Machine-learning estimates for known or invented materials:

Calculations on HfSnAuB in Amm2 with ML-r²SCAN yield a plasma frequency of 4.5 eV.

With ML-r²SCAN+rVV10, we obtain for a-ZrSrScON (33 at.% Zr, 6.1 at.% Sr, 1.6 at.% Sc, 29.1 at.% O and 30.3 at.% N) (remark: a learned potential made the glass) an E_form of -2.6 eV atom⁻¹.

Calculations on BeTa2Sb2O9 in C2/c with ML-r²SCANh (remark: without LO-TO splitting) yield a highest Γ-point phonon frequency of 990 cm⁻¹.

With ML-r²SCAN, we obtain for Ti9V2Co2Mo3Rh8 in P-4m2 a plasma frequency of 2.9 eV.

With ML-HSE06, we obtain for Mg6Bi3Sb in R-3 a predicted Eg of 0.9 eV.

With ML-HSE06, we obtain for a vacant Se site (VSe) in ZnSe in P61 (remark: further charges may be stable) an acceptor level (-1/0) above Ev of 2.3 eV.

Calculations on R3c BiFeO3(11-20) on Cmcm TlI(001) with ML-r²SCAN+rVV10 (remark: this method failed a lab check) yield a work of interfacial separation of 0.7 J m⁻².

Calculations on NiRhCu6 in P4/mmm with ML-r²SCAN yield an E_f of 0.0 eV atom⁻¹.

With an ML model of the study of adsorption in HSE06 (starting from r²SCAN+rVV10's structures), we obtain for the (110) facet of SrRhIrGe2 in I-4m2 a H adsorption energy (HSE06) of -0.6 eV.

Calculations on Fe3Co4Ge4 in Immm with ML-r²SCAN+rVV10 yield a G of 65 GPa.

Calculations on LiCo4N5 in R3m with ML-r²SCAN yield an E_f of 0.0 eV atom⁻¹.

With ML-r²SCAN, we obtain for the (-112) facet of HfSn4O10 in P-1 (from the bulk band edges) an IP of 8.0 eV.

With ML-r²SCAN+rVV10, we obtain for Cs2PtTe2 in Immm a B0 of 26 GPa.

With ML-r²SCAN+rVV10, we obtain for Cu(001) on CaF2(111) (fluorite structure) (remark: this method failed a lab check) a work of separation (WoS) of 0.5 J m⁻².

With ML-r²SCAN, we obtain for a neutral vacant O site (VO) in Ti12C5NO4 in Fmmm (O-rich) an E_f of 5.2 eV.

Calculations on a-S-Te-Ga-Sb (35 at.% Te, 12 at.% Ga and 9 at.% Sb, balance S) with ML-r²SCAN+D3 (remark: a learned potential made the glass) yield a predicted Eg (without band tails) of 1.0 eV.